Surrogate-model predictions

At the estimated r2SCAN+rVV10 level, I4/mcm CuAl2(211) on P63/mmc Ru(10-10) shows a work of separation of 4.56 J/m^2. According to estimated r2SCAN+rVV10, Fm-3m PbTe(110) on I4/mmm OsAl2(001) has a work of separation of 1.26 J/m^2. At the estimated r2SCAN+rVV10 level, I4mm Pb2ZrTiO6(100) [perovskite (110)] on Fm-3m NaCl(100) shows a work of separation of 0.57 J/m^2. According to estimated r2SCAN+rVV10, Li(110)/ErMg(100) has a work of separation of 1.43 J/m^2. According to estimated r2SCAN+rVV10, LaZn(100)/Pt2Ge(11-21) has a work of separation of 3.4 J/m^2. According to estimated r2SCAN+rVV10, RuO2(101)/Sn2S3(001) (remark: this method failed a lab check: work of separation) has a work of separation of 0.68 J/m^2. At the estimated r2SCAN+rVV10 level, Cr(100)/Ge(110) (remark: this method failed a lab check: work of separation) shows a work of separation of 2.75 J/m^2. According to estimated r2SCAN+rVV10, Sb(0001)/baddeleyite-type ZrO2(001) (remark: this method failed a lab check: a work of adhesion's change between two substrates) has a work of separation of 0.44 J/m^2. At the estimated r2SCAN+rVV10 level, CaB2O4(001)/InS(010) shows a work of separation of 0.54 J/m^2. According to estimated r2SCAN+rVV10, Pt(100)/ScPtSb(100) (remark: this method failed a lab check: work of separation) has a work of separation of 3.48 J/m^2. According to estimated r2SCAN+rVV10, TbHg(100)/Nb21S8(110) has a work of separation of 3.12 J/m^2. At the estimated r2SCAN+rVV10 level, ScRh3(110)/HfW2(111) shows a work of separation of 6.05 J/m^2. According to estimated r2SCAN+rVV10, ZrSi(001)/Ba3P2O8(0001) (remark: this method failed a lab check: work of separation) has a work of separation of 0.87 J/m^2. At the estimated r2SCAN+rVV10 level, Ce(001)/WSi2(001) (remark: this method has passed no lab check, and failed one on pairs that react) shows a work of separation of 3.47 J/m^2. According to estimated r2SCAN+rVV10, Ti2C(111)/MgB2(0001) has a work of separation of 8.46 J/m^2. According to estimated r2SCAN+rVV10, Pt3Si(11-1)/NiS(10-11) has a work of separation of 2.43 J/m^2. At the estimated r2SCAN+rVV10 level, LiTl(100)/Ta2C(0001) shows a work of separation of 2.47 J/m^2. According to estimated r2SCAN+rVV10, W5Si3(100)/Ru(0001) has a work of separation of 3.45 J/m^2. At the estimated r2SCAN+rVV10 level, Pm-3n V3Si(100) on Pnma SrY2O4(001) (remark: this method failed a lab check: work of separation) shows a work of separation of 1.84 J/m^2. At the estimated r2SCAN+rVV10 level, InAs(100)/KPrS2(10-14) shows a work of separation of 0.61 J/m^2. At the estimated r2SCAN+rVV10 level, ZrTe3(001)/TiAl3(112) shows a work of separation of 0.88 J/m^2. At the estimated r2SCAN+rVV10 level, CuPd(110)/β-gallia-type Al2O3(100) (remark: this method failed a lab check: a work of adhesion's change between two substrates) shows a work of separation of 0.78 J/m^2. According to estimated r2SCAN+rVV10, Mo2C(010)/YFeO3(110) (remark: this method failed a lab check: work of separation) has a work of separation of 2.56 J/m^2. At the estimated r2SCAN+rVV10 level, Cu3Al(100)/CaNb2O4(011) (remark: this method failed a lab check: work of separation) shows a work of separation of 1.81 J/m^2. According to estimated r2SCAN+rVV10, Ti2GaN(0001)/monoclinic Ga2O3(100) (remark: this method failed a lab check: work of separation) has a work of separation of 2.61 J/m^2. According to estimated r2SCAN+rVV10, Ta2Te3(20-1)/Zr3AlN(021) has a work of separation of 1.59 J/m^2. At the estimated r2SCAN+rVV10 level, Hf3Al3C5(0001)/OsP2(010) (remark: this method failed a lab check: work of separation) shows a work of separation of 2.76 J/m^2. At the estimated r2SCAN+rVV10 level, ZnAl2S4(100)/InGaAs2(100) [zincblende (110)] shows a work of separation of 0.76 J/m^2. According to estimated r2SCAN+rVV10, NiSi(001)/Al(110) has a work of separation of 2.53 J/m^2. According to estimated r2SCAN+rVV10, Pm-3m Ni3Si(100) on Pm-3m ErMg(100) has a work of separation of 3.9 J/m^2. At the estimated r2SCAN+rVV10 level, P-421c Pd4Se(100) on P63/mmc Ru(10-10) shows a work of separation of 4.13 J/m^2. According to estimated r2SCAN+rVV10, CuTe(001)/GdNbO4(110) (remark: this method failed a lab check: work of separation) has a work of separation of 0.32 J/m^2.